Within ML-r2SCAN+rVV10, AgCu2SbO4 (Amm2) is found to have an energy of formation of -0.83 eV/atom.